# Estimates from a network trained on simulations for materials that may not exist

YCo2Ge [No. 62] was studied in ML-r2SCAN, where its heat of formation equals -0.36 eV/atom.
The neutral oxygen vacancy (Vac_O) in Na2LiVO4 [No. 2] (μ_O at the O-rich limit) was studied in ML-r2SCAN, where its defect formation energy equals 5.41 eV.
Within ML-r2SCAN, Ge10Pd2Rh3 [P-6m2] is found to have a resistivity ρ at 300 K of 53 μΩ cm.
Within ML-r²SCAN with HSE06 band edges, AgZn on 4H-SiC(000-1) (remark: this method failed a lab check) is found to have an n-type Schottky barrier of 2.81 eV.
Within ML-r2SCAN, Sc10RuPd3 [No. 194] is found to have an average linear thermal expansion coefficient at 300 K of 10.9 ×10⁻⁶ K⁻¹.
Within ML-r2SCAN, Pr2Zn2Mg [No. 12] is found to have a heat of formation of -0.26 eV/atom.
Pb(111) on Zr-ended SrZrO3(010) (orthorhombic perovskite structure) was studied in ML-r²SCAN+rVV10 (remark: this method failed a lab check), where its W_sep equals 0.57 J/m^2.
KSrScCl6 [No. 163] was studied in ML-r²SCAN+rVV10, where its conduction-band effective mass equals 29 m0.
Within ML-r²SCAN+rVV10, amorphous Si79Y14Al7 oxynitride with 52% N (remark: a learned potential made the glass) is found to have a formation energy relative to the pure elements of -2.06 eV/atom.
Within ML-HSE06 with spin–orbit coupling, Si0.21875Ge0.78125/Si0.1875Ge0.8125 on Si(001) (remark: this method failed a lab check) is found to have a valence band step from the second layer to the first layer of -0.03 eV.
Within ML-r2SCAN, NaLi2BO3 [No. 59] is found to have a heat of formation of -2.31 eV/atom.
Within ML-r2SCAN, Ni2CrAl [No. 225] is found to have a heat of formation of -0.34 eV/atom.
Within ML-r2SCAN, Ca in Rh at 750 K is found to have a ΔG_seg at grain boundaries of -1.19 eV.
Within ML-r²SCAN+rVV10 with HSE06 band edges, the bismuth vacancy (V_Bi) in silver bismuth diselenide [No. 62] (at the defect's most favorable μ limit) (remark: further charges may be stable) is found to have a defect formation energy at mid-gap of 1.05 eV.
Sb2O5 [C2] was studied in ML-GW (G0W0 from r²SCAN), where its estimated VBM–CBM gap equals 2.91 eV.
A (01-1) slab of C8H16Au2N8Pt [No. 2] (from the bulk band edges) was studied in ML-r²SCAN+rVV10, where its E_vac − E_VBM equals 5.45 eV.
Fm-3m SrF2(111) on P3121 BiPO4(0001) was studied in ML-r²SCAN+rVV10 with HSE06 band edges, where its valence band step from the substrate to the film equals -1.93 eV.
Within ML-r²SCAN with HSE06 band edges, a hydrogen interstitial defect (H_i) in yttrium(III) fluoride [No. 176] (at the defect's most favorable μ limit) (remark: further charges may be stable) is found to have a defect formation energy at mid-gap of 1.78 eV.
A (101) slab of ordered Bi2Te0.5S2.5 [No. 11] was studied in ML-r²SCAN+rVV10, where its E_vac − E_VBM equals 5.64 eV.
Within ML-r²SCAN with HSE06 band edges, Sr vacancy in CaSr2O3 [Cm] (in the growth that favours it most) (remark: further charges may be stable) is found to have a defect formation energy at mid-gap of 0.28 eV.
Within ML-HSE06, AlCo3Rh2O9 [No. 161] is found to have an estimated VBM–CBM gap of 2.48 eV.
Within ML-r²SCAN+U and HSE06, Y7Fe7CoTe7O43 [No. 2] is found to have an εs of 15.2.
Within ML-HSE06, BaNdRhO4 [I4mm] (remark: 4f levels left out) is found to have an estimated VBM–CBM gap of 1.73 eV.
Within ML-r2SCAN, YSc4N5 [P-1] (remark: without LO-TO splitting) is found to have a highest optical phonon frequency at Γ of 640 1/cm.